Predictions of a model fitted to DFT for known or invented materials (not calculations):

[ML-DFT-r2SCAN] Hf2NiRh (space group P4/mmm): ε_2^inter(3 eV) = 10.2
[ML-DFT-r2SCAN] hexagonal La2Ni3Ta (space group P63/mmc): ε_2^inter(3 eV) = 17.5
[ML-DFT-r2SCAN] hexagonal Nb4SnB2Zn (space group P-6m2): ε_2^inter(3 eV) = 18.0
[ML-DFT-r2SCAN] MgSc3S4 (space group Pm-3m): ε_2^inter(3 eV) = 0.92
[ML-DFT-r2SCAN] tetragonal ZnGa5 (space group I4/mmm): ε_2^inter(3 eV) = 4.98
[ML-DFT-r2SCAN] La6AlInCu6Ir4 (space group Ibam): ε_2^inter(3 eV) = 13.8
[ML-DFT-r2SCAN] Ta6Ru23 (space group Fm-3m): ε_2^inter(3 eV) = 28.9
[ML-DFT-r2SCAN] MgIn5Bi (space group P4/mmm): ε_2^inter(3 eV) = 7.45
[ML-DFT-r2SCAN] orthorhombic Y6Mn2As (space group Immm): ε_2^inter(3 eV) = 10.6
[ML-r2SCAN+rVV10] monoclinic Ti5Mo2W3Se20 (space group C2/m): ε_2^inter(3 eV) = 9.2
[ML-DFT-r2SCAN] trigonal Ba3SrZnPt3 (space group P3m1): ε_2^inter(3 eV) = 8.0
[ML-DFT-r2SCAN] cubic AsC (space group Pm-3m): ε_2^inter(3 eV) = 7.9